ML-r²SCAN+rVV10 gives ordered Te0.5Se0.5As (P4/nmm) a 550 nm reflectance of 75.3 %.